Machine-learning estimates, not calculations

R-3c IrF3(10-14) on Pnma SrGd2O4(001)
functional: ML-estimated r2SCAN+rVV10
W_sep: 2.8 J m-2

cubic VN(100)/cubic PrN(100)
functional: ML-estimated r2SCAN+rVV10
remark: this method failed a lab check: work of separation
W_sep: 1.2 J m-2

orthorhombic AuSn4(010)/cubic AuZn(100)
functional: ML-estimated r2SCAN+rVV10
W_sep: 1.7 J m-2

L12 ScRh3(100)/face-centered cubic Au(100)
functional: ML-estimated r2SCAN+rVV10
W_sep: 3.5 J m-2

body-centered cubic V(111)/bcc Cr(110)
functional: ML-estimated r2SCAN+rVV10
W_sep: 4.1 J m-2

Pb(111) bonded to Zr-terminated CaZrO3(010) (orthorhombic perovskite structure)
functional: ML-estimated r2SCAN+rVV10
remark: this method failed a lab check: a work of adhesion's change between two substrates
W_sep: 0.6 J m-2

tetragonal Ta2Ni(110)/rhombohedral B13C2(0001)
functional: ML-estimated r2SCAN+rVV10
W_sep: 5.2 J m-2

tetragonal Pd4S(110)/tetragonal MnIr(112)
functional: ML-estimated r2SCAN+rVV10
W_sep: 3.9 J m-2

face-centered cubic Pt(111)/orthorhombic PtGe2(110)
functional: ML-estimated r2SCAN+rVV10
W_sep: 3.3 J m-2

MgCu2-type YNi2(100)/cubic SnTe(100)
functional: ML-estimated r2SCAN+rVV10
remark: this method failed a lab check: work of separation
W_sep: 2.5 J m-2

tetragonal TiGa3(001)/MAX-phase Ti2GaN(0001)
functional: ML-estimated r2SCAN+rVV10
W_sep: 4.5 J m-2

monoclinic TaS3(10-2)/L12 TmIn3(100)
functional: ML-estimated r2SCAN+rVV10
W_sep: 1.5 J m-2